Surrogate-model predictions for real and hypothetical materials.

- junction between In0.5Ga0.5As0.5625P0.4375 and AlGaAs (Al content 68.75%) grown on Al0.9375Ga0.0625As(001): ML-HSE06+SOC (remark: this method failed a lab check) conduction band offset E_c(Al0.6875Ga0.3125As) − E_c(In0.5Ga0.5As0.5625P0.4375) 0.4 eV
- junction between AlGaN (Al content 43.75%) and In0.0625Al0.8125Ga0.125N grown on AlN(0001): ML-HSE06+SOC (remark: this method failed a lab check) conduction band offset E_c(In0.0625Al0.8125Ga0.125N) − E_c(Al0.4375Ga0.5625N) 0.2 eV
- junction between In0.3125Ga0.6875As0.875Sb0.125 and In0.5Al0.3125Ga0.1875P grown on GaAs(001): ML-HSE06+SOC (remark: this method failed a lab check) conduction band offset E_c(In0.5Al0.3125Ga0.1875P) − E_c(In0.3125Ga0.6875As0.875Sb0.125) 0.5 eV
- junction between InAlAs (In content 87.5%) and In0.875Al0.125As0.75Sb0.25 grown on GaSb(110): ML-HSE06+SOC (remark: this method failed a lab check) conduction band offset E_c(In0.875Al0.125As0.75Sb0.25) − E_c(In0.875Al0.125As) 0.1 eV
- In0.375Ga0.625As0.8125Sb0.1875/Hg0.5Zn0.5Se on GaSb(001): ML-HSE06+SOC (remark: this method failed a lab check) conduction band offset E_c(Hg0.5Zn0.5Se) − E_c(In0.375Ga0.625As0.8125Sb0.1875) -0.1 eV
- junction between InGaP (In content 75%) and InAlAs (In content 43.75%) grown on GaP0.375Sb0.625(001): ML-HSE06+SOC (remark: this method failed a lab check) conduction band offset E_c(In0.4375Al0.5625As) − E_c(In0.75Ga0.25P) 0.3 eV
- junction between AlGaSb (Al content 56.25%) and AlAsSb (Sb content 75%) grown on InP(001): ML-HSE06+SOC (remark: this method failed a lab check) conduction band offset E_c(AlAs0.25Sb0.75) − E_c(Al0.5625Ga0.4375Sb) -0.1 eV
- junction between AlGaN (Al content 18.75%) and In0.125Al0.125Ga0.75N grown on AlN(0001): ML-HSE06+SOC (remark: this method failed a lab check) conduction band offset E_c(In0.125Al0.125Ga0.75N) − E_c(Al0.1875Ga0.8125N) -0.5 eV
- junction between In0.375Al0.1875Ga0.4375As and InAlP (In content 81.25%) grown on In0.75Al0.25As(001): ML-HSE06+SOC (remark: this method failed a lab check) conduction band offset E_c(In0.8125Al0.1875P) − E_c(In0.375Al0.1875Ga0.4375As) 0.4 eV
- junction between GaAs and ZnSTe (Te content 18.75%) grown on GaAs(110): ML-HSE06+SOC (remark: this method failed a lab check) conduction band offset E_c(ZnS0.8125Te0.1875) − E_c(GaAs) 0.0 eV
- junction between AlSb and AlPSb (Sb content 68.75%) grown on In0.3125Al0.25Ga0.4375As(110): ML-HSE06+SOC (remark: this method failed a lab check) conduction band offset E_c(AlP0.3125Sb0.6875) − E_c(AlSb) 0.0 eV
- junction between CdSSe (Se content 18.75%) and ZnSTe (Te content 56.25%) grown on Al0.375Ga0.625As(001): ML-HSE06+SOC (remark: this method failed a lab check) conduction band offset E_c(ZnS0.4375Te0.5625) − E_c(CdS0.8125Se0.1875) 1.2 eV
- junction between In0.5625Al0.3125Ga0.125Sb and InAlSb (In content 68.75%) grown on In0.25Al0.75Sb(001): ML-HSE06+SOC (remark: this method failed a lab check) conduction band offset E_c(In0.6875Al0.3125Sb) − E_c(In0.5625Al0.3125Ga0.125Sb) 0.0 eV
- GaP0.25Sb0.75/In0.1875Ga0.8125Sb on InAs0.8125Sb0.1875(001): ML-HSE06+SOC (remark: this method failed a lab check) conduction band offset E_c(In0.1875Ga0.8125Sb) − E_c(GaP0.25Sb0.75) 0.1 eV
- ZnSe/Si0.875Ge0.125 on MgSe(110): ML-HSE06+SOC (remark: this method failed a lab check) conduction band offset E_c(Si0.875Ge0.125) − E_c(ZnSe) -0.3 eV
- Hg0.6875Zn0.3125Te/CdS0.375Te0.625 on CdTe(001): ML-HSE06+SOC (remark: this method failed a lab check) conduction band offset E_c(CdS0.375Te0.625) − E_c(Hg0.6875Zn0.3125Te) 0.4 eV